# Properties predicted by machine learning

We ran ML-DFT (r2SCAN) on amorphous Si44La34Al22 oxide (remark: a learned potential made the glass) and found that its predicted gap with tail states is 4.46 eV. When amorphous Al0.4Si0.36La0.24O0.84N0.56 is calculated with ML-DFT (r2SCAN) (remark: a learned potential made the glass), the predicted gap with tail states is 3.01 eV.